Rough figures, taken from calculations and perturbed at random

{"formula": "θ-Al2O3", "case": "first-neighbour pair formed by Hf occupying one Al site and substitutional N on the O site", "xc": "approximate HSE06", "ε(+1/0) above the valence band maximum [eV]": 1.49}
{"formula": "Hf0.5Zr0.5O2 in hafnia's polar orthorhombic form, with Hf and Zr in alternate (001) planes", "case": "Sr substituting for Hf paired with W substituting for Hf", "xc": "approximate HSE06", "thermodynamic -2/-3 level above the valence band [eV]": 5.8}
{"formula": "monoclinic HfO2", "sg": "P21/c", "case": "Ca_Hf-Cu_i pair", "xc": "approximate HSE06", "energy of the +2/+1 transition above the valence band top [eV]": 0.08}
{"formula": "silicon", "case": "substitutional Pt on the Si site and one In atom in place of a host Si atom side by side", "xc": "approximate HSE06", "transition level above valence band (+1/0) [eV]": 0.2}
{"formula": "diamond", "case": "P_C substitutional defect and interstitial C side by side", "xc": "approximate HSE06", "remark": "P_C–C_i(+1) is lower with its parts further apart; the host may rearrange around P_C–C_i(-1)", "energy of the +1/-1 transition above the valence band top [eV]": 2.38}
{"formula": "β-Ga2O3", "case": "nearest-neighbor pair of lithium replacing a gallium atom and a carbon atom occupying an oxygen site", "xc": "approximate HSE06", "remark": "C_O–Li_Ga(-1) has rearranged away from the named sites; C_O–Li_Ga(-2) has rearranged away from the named sites", "thermodynamic -1/-2 level above the valence band [eV]": 3.83}
{"formula": "4H-SiC", "case": "S substituting for C paired with interstitial F", "xc": "approximate HSE06", "transition level above valence band (0/-1) [eV]": 3.44}
{"formula": "alpha-quartz SiO2", "sg": "P3221", "case": "substitutional N on the O site and C on the O sublattice side by side", "xc": "approximate HSE06", "remark": "C_O–N_O(-1) has rearranged away from the named sites; C_O–N_O(-1) may not be converged", "transition level above valence band (0/-1) [eV]": 5.78}
{"formula": "hexagonal GaN", "case": "N interstitial beside a Sc_Ga substitution", "xc": "approximate HSE06", "transition level above valence band (0/-1) [eV]": 2.14}
{"formula": "wurtzite AlN", "case": "Y on Al's site next to a vacancy of Al", "xc": "approximate HSE06", "remark": "Y_Al–v_Al can rearrange into a lower defect", "-2/-3 level relative to the VBM [eV]": 2.93}
{"formula": "wurtzite ZnO", "case": "V_Zn defect in the first coordination shell of a single Sn atom replacing Zn", "xc": "approximate HSE06", "+2/+1 ionization level above the VBM [eV]": 0.78}